Estimated by a model fitted to DFT

Task: estimate the estimated r2SCAN+rVV10 result for ZnSe(110) deposited on NiO(100).
Answer: work of separation W$_{sep}$ 0.57 J m-2